# Neural-network predictions for possibly hypothetical materials (not simulated directly)

ML-DFT-PBEsol run on Ba2Ta4Mn5Sn4C7 (P63mc) finished: predicted band gap = 0.00 eV